ML estimates for real and hypothetical materials (not simulated directly).

ML-r2SCAN+U+rVV10 run on MnCuRb2I6 in No. 139 finished: heat of formation = -0.98 eV atom⁻¹
ML-DFT-r2SCAN run on Al13Ti54Zr33 glass (remark: a learned potential made the glass) finished: formation energy = 0.01 eV atom⁻¹
ML-DFT-r2SCAN run on SnSc2Ag2S6 in No. 12 finished: heat of formation = -1.14 eV atom⁻¹
ML-r2SCAN and r2SCAN+rVV10 run on MgPbCaI6 in No. 149 finished: static relative permittivity = 9.9
ML-HSE06 + SOC run on In0.5625Ga0.4375As0.9375P0.0625/Ga0.625Al0.375As on InP(110) (remark: this method failed a lab check) finished: valence band offset Ev(first layer) − Ev(second layer) = 0.06 eV
ML-r2SCAN+rVV10 with HSE06 band edges run on Pt (001) deposited on monoclinic tungsten trioxide-type WO3 (001) finished: n-type barrier height = 0.34 eV
ML-r2SCAN+rVV10 with HSE06 band edges run on F-43m CdTe(111)B on P41212 TeO2(110) finished: valence band offset Ev(film) − Ev(substrate) = 1.50 eV
ML-r2SCAN+rVV10 run on NaAsP2O7 in P1, As and Na on each other's sites, charge: 0 finished: site-exchange energy for two neighboring atoms = 1.86 eV
ML-r2SCAN+U run on (0 0 1) Zn3Ni3As4O16 surface in No. 14 finished: surface energy σ = 0.82 J m⁻²
ML-r2SCAN+rVV10 run on I4/mmm In(001) on Fm-3m LiCl(100) (remark: this method failed a lab check) finished: separation work = 0.25 J m⁻²
ML-DFT-r2SCAN run on NbSiAg3Se6 in No. 123 finished: heat of formation = -0.38 eV atom⁻¹
ML-DFT-r2SCAN run on (0 1 0) Cu2Pd3H surface in No. 44 finished: workfunction = 4.89 eV
ML-r2SCAN+rVV10 run on (1 1 0) AgInBr3 surface in No. 14 finished: surface energy σ = 0.21 J m⁻²
ML-DFT-r2SCAN run on LaRh6Sn3Sb in P-6m2, Sb and Sn on each other's sites, charge: 0 finished: site-exchange energy for two neighboring atoms = 0.11 eV
ML-r2SCAN, quasi-harmonic to first order run on Cu4Pt5Co in No. 6 finished: average linear CTE at room temperature (r2SCAN) = 11.1 10⁻⁶/K
ML-r2SCAN+rVV10 with HSE06 band edges run on monolayer PdSe2 on PtTe (remark: this method failed a lab check) finished: n-type barrier height = 1.10 eV
ML-r2SCAN+rVV10 run on tetragonal ZnGeP2 (110) covered by face-centered cubic Al (111) (remark: this method failed a lab check) finished: separation work = 1.18 J m⁻²
ML-r2SCAN+rVV10 run on LiAl(SeO4)2 in C2/m finished: predicted band gap = 3.90 eV
ML-r2SCAN+rVV10 run on Zn0.74Ge0.17Ga0.09O1.215 glass (remark: a learned potential made the glass) finished: formation energy = -1.65 eV atom⁻¹
ML-r2SCAN+rVV10 with HSE06 band edges run on P63/mmc BN(0001) on C2/m MgV2O6(001) finished: valence band offset Ev(film) − Ev(substrate) = 1.44 eV
ML-r2SCAN with HSE06's shift run on Ca0.48Si0.42Mg0.1O1.42 glass (remark: a learned potential made the glass; this method failed a lab check) finished: predicted optical band gap Eg from the Tauc plot = 6.03 eV
ML-DFT-r2SCAN run on (0 1 1) Zr3SrSeO11 surface in No. 14 finished: surface energy σ = 0.80 J m⁻²
ML-DFT-r2SCAN run on (1 1 0) TaZr2Se surface in No. 129 finished: workfunction = 3.78 eV
ML-HSE06 + SOC run on AlxGa1−xSb (x = 0.4375)/CdxMg1−xSe (x = 0.625) heterojunction, (110) orientation, at the in-plane lattice constant of Ge (remark: this method failed a lab check) finished: valence band offset Ev(first layer) − Ev(second layer) = 1.94 eV